tetragonal Ba₂ZrO₄(001)/orthorhombic VB(010) interface
functional: ML-r²SCAN+rVV10
remark: this method failed a lab check
work of separation (WoS): 1.72 J/m^2

hexagonal AuSn(101̄1)/hexagonal ZrNi₃(101̄1) interface, fit 2
functional: ML-r²SCAN+rVV10
remark: this method failed a lab check
work of separation (WoS): 3.36 J/m^2

rhombohedral HgIn(101̄4)/hexagonal MoSe₂(0001) interface
functional: ML-r²SCAN+rVV10
remark: this method failed a lab check
work of separation (WoS): 0.44 J/m^2

C49 ZrSi₂(010)/face-centered cubic Al(111) interface
functional: ML-r²SCAN+rVV10
remark: this method failed a lab check
work of separation (WoS): 2.68 J/m^2

bct In(110)/cubic CoCr₂O₄(110) interface
functional: ML-r²SCAN+rVV10
remark: this method failed a lab check
work of separation (WoS): 1.28 J/m^2

cubic InP(110)/cubic BaF₂(111) interface
functional: ML-r²SCAN+rVV10
remark: this method failed a lab check
work of separation (WoS): 0.64 J/m^2

TaN(101̄0) [P6̄2m]/tetragonal Hf₃Te₂(001) interface
functional: ML-r²SCAN+rVV10
remark: this method failed a lab check
work of separation (WoS): 1.36 J/m^2

cubic Rb₂O(111)/monoclinic Ba₂TiO₄(001) interface
functional: ML-r²SCAN+rVV10
remark: this method failed a lab check
work of separation (WoS): 0.69 J/m^2

Pnma PtSi(101) on R-3m Sb2GeTe4(0001)
functional: ML-r²SCAN+rVV10
remark: this method failed a lab check
work of separation (WoS): 0.85 J/m^2

pyrochlore Bi₂Ir₂O₇(100)/pyrochlore-type La₂Zr₂O₇(110) interface
functional: ML-r²SCAN+rVV10
remark: this method failed a lab check
work of separation (WoS): 1.19 J/m^2

rhombohedral KPrO₂(101̄4)/cubic AlP(110) interface
functional: ML-r²SCAN+rVV10
remark: this method failed a lab check
work of separation (WoS): 0.91 J/m^2

orthorhombic GeS(100)/mullite-type Bi₂Al₄O₉(010) interface
functional: ML-r²SCAN+rVV10
remark: this method failed a lab check
work of separation (WoS): 0.28 J/m^2

body-centered cubic Mo(100)/cubic GeTe(110) interface
functional: ML-r²SCAN+rVV10
remark: this method failed a lab check
work of separation (WoS): 3.14 J/m^2

cubic LaNi₂(100)/monoclinic ZnAs₂(100) interface
functional: ML-r²SCAN+rVV10
remark: this method failed a lab check
work of separation (WoS): 2.13 J/m^2

tetragonal NbPd₃(001)/cubic GaAs(110) interface
functional: ML-r²SCAN+rVV10
remark: this method failed a lab check
work of separation (WoS): 2.63 J/m^2

orthorhombic Mg₂SiO₄(100)/hexagonal BaAgSb(112̄0) interface
functional: ML-r²SCAN+rVV10
remark: this method failed a lab check
work of separation (WoS): 0.93 J/m^2

orthorhombic AuSn₄(001)/CuAu-I-type MnPt(110) interface, fit 2
functional: ML-r²SCAN+rVV10
remark: this method failed a lab check
work of separation (WoS): 2.36 J/m^2

cubic LiZn(100)/tetragonal AgAlS₂(101) interface
functional: ML-r²SCAN+rVV10
remark: this method failed a lab check
work of separation (WoS): 1.36 J/m^2

zircon-type HfSiO₄(101)/cubic CsAu(110) interface
functional: ML-r²SCAN+rVV10
remark: this method failed a lab check
work of separation (WoS): 1.16 J/m^2

orthorhombic Si₂N₂O(010)/tetragonal CuGaSe₂(101) interface
functional: ML-r²SCAN+rVV10
remark: this method failed a lab check
work of separation (WoS): 1.03 J/m^2

Pnma SrZnO2(001) on I-42d CuGaSe2(101)
functional: ML-r²SCAN+rVV10
remark: this method failed a lab check
work of separation (WoS): 0.99 J/m^2

Pmc21 AlInN2(010) [wurtzite (10-10)] on P6/mmm NbAu2(10-10)
functional: ML-r²SCAN+rVV10
remark: this method failed a lab check
work of separation (WoS): 3.60 J/m^2

I-4 Cu2ZnGeTe4(001) on Pn-3m SiC2N4(110)
functional: ML-r²SCAN+rVV10
remark: this method failed a lab check
work of separation (WoS): 0.32 J/m^2

chalcopyrite AgInTe₂(110)/hexagonal WC(101̄0) interface
functional: ML-r²SCAN+rVV10
remark: this method failed a lab check
work of separation (WoS): 1.24 J/m^2